## amorphous Al₂₅.₂Si₈.₈Sc₄.₂O₆₁.₈
ML-DFT-r2SCAN results
remark: a learned potential made the glass
formation energy: -3.1 eV/atom

## amorphous La₁₂.₇Si₁₀.₅Al₈.₇Ta₄.₃O₆₃.₈
ML-DFT-r2SCAN results
remark: a learned potential made the glass
formation energy: -3.3 eV/atom

## amorphous germanium-tellurium-selenium (26 at.% Ge, 12 at.% Te and 62 at.% Se)
ML-r²SCAN+D3 results
remark: a learned potential made the glass
formation energy: -0.1 eV/atom

## amorphous Si₂₇La₇.₆O₆₅.₄
ML-DFT-r2SCAN results
remark: a learned potential made the glass
formation energy: -3.1 eV/atom

## amorphous Si67Ta29Ti4 oxide
ML-DFT-r2SCAN results
remark: a learned potential made the glass
formation energy: -2.9 eV/atom

## amorphous Mg₂₆.₂Al₁₉O₅₄.₈
ML-DFT-r2SCAN results
remark: a learned potential made the glass
formation energy: -2.9 eV/atom

## amorphous Ta62Sb29Ti9 oxide
ML-DFT-r2SCAN results
remark: a learned potential made the glass
formation energy: -2.6 eV/atom

## amorphous Si₂₈.₅Sc₅.₈O₆₅.₇
ML-DFT-r2SCAN results
remark: a learned potential made the glass
formation energy: -3.0 eV/atom